ML estimates (not first-principles results).

SiGe (Ge content 90.625%)/SiGe (Ge content 40.625%), strained to Ge (001) was studied in ML-HSE06 + SOC (remark: this method failed a lab check), where its valence-band edge of Si0.09375Ge0.90625 above that of Si0.59375Ge0.40625 equals 0.3 eV.
GaAs/In0.125Al0.875As0.75P0.25, strained to AlP0.75Sb0.25 (001) was studied in ML-HSE06 + SOC (remark: this method failed a lab check), where its valence-band edge of GaAs above that of In0.125Al0.875As0.75P0.25 equals 0.6 eV.
GaSb/AlGaSb (Al content 25%), strained to InP (001) was studied in ML-HSE06 + SOC (remark: this method failed a lab check), where its valence-band edge of GaSb above that of Al0.25Ga0.75Sb equals 0.1 eV.
In0.0625Al0.9375As0.9375Sb0.0625/In0.0625Al0.375Ga0.5625As, strained to AlAs0.75P0.25 (001) was studied in ML-HSE06 + SOC (remark: this method failed a lab check), where its valence-band edge of In0.0625Al0.9375As0.9375Sb0.0625 above that of In0.0625Al0.375Ga0.5625As equals -0.2 eV.
Within ML-HSE06 + SOC, Cd0.625Mg0.375S0.1875Se0.8125/In0.4375Al0.1875Ga0.375As on InP(001) (remark: this method failed a lab check) is found to have a valence-band edge of Cd0.625Mg0.375S0.1875Se0.8125 above that of In0.4375Al0.1875Ga0.375As of -1.1 eV.
GaAsSb (Sb content 81.25%)/In0.6875Al0.25Ga0.0625As0.9375P0.0625, strained to GaAs (001) was studied in ML-HSE06 + SOC (remark: this method failed a lab check), where its valence-band edge of GaAs0.1875Sb0.8125 above that of In0.6875Al0.25Ga0.0625As0.9375P0.0625 equals 0.9 eV.
MgZnO (Mg content 25%)/AlGaN (Al content 6.25%), strained to ZnO (0001) was studied in ML-HSE06 + SOC (remark: this method failed a lab check), where its valence-band edge of Mg0.25Zn0.75O above that of Al0.0625Ga0.9375N equals -0.1 eV.
Within ML-HSE06 + SOC, InAlAs (In content 56.25%)/Al0.0625Ga0.9375As0.5625Sb0.4375, strained to InP (001) (remark: this method failed a lab check) is found to have a valence-band edge of In0.5625Al0.4375As above that of Al0.0625Ga0.9375As0.5625Sb0.4375 of -0.6 eV.
Within ML-HSE06 + SOC, GaP/SiGe (Ge content 87.5%), strained to GaAs (110) (remark: this method failed a lab check) is found to have a valence-band edge of GaP above that of Si0.125Ge0.875 of -0.8 eV.
Within ML-HSE06 + SOC, ZnSeTe (Te content 56.25%)/CdS0.25Se0.625Te0.125, strained to In0.625Al0.375As (001) (remark: this method failed a lab check) is found to have a valence-band edge of ZnSe0.4375Te0.5625 above that of CdS0.25Se0.625Te0.125 of 0.4 eV.
Si0.0625Ge0.9375/AlAs on GaAs(001) was studied in ML-HSE06 + SOC (remark: this method failed a lab check), where its valence-band edge of Si0.0625Ge0.9375 above that of AlAs equals 1.2 eV.
Within ML-HSE06 + SOC, GaSb/Zn0.0625Mg0.9375S on Ge(110) (remark: this method failed a lab check) is found to have a valence-band edge of GaSb above that of Zn0.0625Mg0.9375S of 2.5 eV.
InAs/In0.0625Al0.3125Ga0.625As, strained to GaAs (001) was studied in ML-HSE06 + SOC (remark: this method failed a lab check), where its valence-band edge of InAs above that of In0.0625Al0.3125Ga0.625As equals 0.5 eV.
Within ML-HSE06 + SOC, GaAs/GaAsP (P content 50%), strained to GaP (001) (remark: this method failed a lab check) is found to have a valence-band edge of GaAs above that of GaAs0.5P0.5 of 0.3 eV.
GaAs0.8125P0.1875/AlAs0.6875Sb0.3125 on AlAs0.875Sb0.125(001) was studied in ML-HSE06 + SOC (remark: this method failed a lab check), where its valence-band edge of GaAs0.8125P0.1875 above that of AlAs0.6875Sb0.3125 equals 0.1 eV.
GaAs/In0.375Ga0.625As0.5625P0.4375, strained to In0.125Al0.875P (001) was studied in ML-HSE06 + SOC (remark: this method failed a lab check), where its valence-band edge of GaAs above that of In0.375Ga0.625As0.5625P0.4375 equals 0.1 eV.
Within ML-HSE06 + SOC, InAsP (P content 62.5%)/GaSb, strained to Ge (001) (remark: this method failed a lab check) is found to have a valence-band edge of InAs0.375P0.625 above that of GaSb of -1.1 eV.
In0.125Ga0.875As0.6875P0.3125/GaAsP (P content 87.5%), strained to GaAs (001) was studied in ML-HSE06 + SOC (remark: this method failed a lab check), where its valence-band edge of In0.125Ga0.875As0.6875P0.3125 above that of GaAs0.125P0.875 equals 0.1 eV.
Within ML-HSE06 + SOC, MgS0.4375Se0.5625/AlAs on Si0.21875Ge0.78125(110) (remark: this method failed a lab check) is found to have a valence-band edge of MgS0.4375Se0.5625 above that of AlAs of -1.7 eV.
GaP/GaAs on Ge(110) was studied in ML-HSE06 + SOC (remark: this method failed a lab check), where its valence-band edge of GaP above that of GaAs equals -0.3 eV.
In0.25Al0.6875Ga0.0625N/GaN, strained to GaN (0001) was studied in ML-HSE06 + SOC (remark: this method failed a lab check), where its valence-band edge of In0.25Al0.6875Ga0.0625N above that of GaN equals -0.1 eV.
GaAsSb (Sb content 31.25%)/In0.1875Ga0.8125As0.375Sb0.625, strained to GaAs0.125Sb0.875 (001) was studied in ML-HSE06 + SOC (remark: this method failed a lab check), where its valence-band edge of GaAs0.6875Sb0.3125 above that of In0.1875Ga0.8125As0.375Sb0.625 equals 0.0 eV.
AlGaN (Al content 50%)/In0.125Al0.25Ga0.625N, strained to AlN (10−10) was studied in ML-HSE06 + SOC (remark: this method failed a lab check), where its valence-band edge of Al0.5Ga0.5N above that of In0.125Al0.25Ga0.625N equals -0.5 eV.
Within ML-HSE06 + SOC, AlGaP (Al content 12.5%)/AlGaAs (Al content 25%), strained to Al0.5625Ga0.4375P (001) (remark: this method failed a lab check) is found to have a valence-band edge of Al0.125Ga0.875P above that of Al0.25Ga0.75As of -0.6 eV.
In0.3125Al0.4375Ga0.25N/InGaN (In content 18.75%), strained to In0.125Ga0.875N (0001) was studied in ML-HSE06 + SOC (remark: this method failed a lab check), where its valence-band edge of In0.3125Al0.4375Ga0.25N above that of In0.1875Ga0.8125N equals -0.1 eV.
Within ML-HSE06 + SOC, ZnSe/Hg0.0625Cd0.9375S0.125Se0.5625Te0.3125, strained to InP (001) (remark: this method failed a lab check) is found to have a valence-band edge of ZnSe above that of Hg0.0625Cd0.9375S0.125Se0.5625Te0.3125 of -0.5 eV.
Within ML-HSE06 + SOC, Ge/Si0.8125Ge0.09375Sn0.09375, strained to Ge (110) (remark: this method failed a lab check) is found to have a valence-band edge of Ge above that of Si0.8125Ge0.09375Sn0.09375 of 0.4 eV.
In0.1875Ga0.8125As0.3125Sb0.6875/ZnSTe (Te content 56.25%), strained to InAs (001) was studied in ML-HSE06 + SOC (remark: this method failed a lab check), where its valence-band edge of In0.1875Ga0.8125As0.3125Sb0.6875 above that of ZnS0.4375Te0.5625 equals 0.7 eV.
InGaAs (In content 25%)/InGaSb (In content 56.25%), strained to Al0.9375Ga0.0625Sb (001) was studied in ML-HSE06 + SOC (remark: this method failed a lab check), where its valence-band edge of In0.25Ga0.75As above that of In0.5625Ga0.4375Sb equals -0.4 eV.
Within ML-HSE06 + SOC, ZnCdSe (Zn content 6.25%)/AlAsSb (Sb content 50%), strained to InP (001) (remark: this method failed a lab check) is found to have a valence-band edge of Zn0.0625Cd0.9375Se above that of AlAs0.5Sb0.5 of -0.9 eV.
Within ML-HSE06 + SOC, GaN/MgZnO (Mg content 6.25%), strained to GaN (10−10) (remark: this method failed a lab check) is found to have a valence-band edge of GaN above that of Mg0.0625Zn0.9375O of 0.0 eV.
Within ML-HSE06 + SOC, AlGaAs (Al content 25%)/AlAs, strained to GaAs (001) (remark: this method failed a lab check) is found to have a valence-band edge of Al0.25Ga0.75As above that of AlAs of 0.4 eV.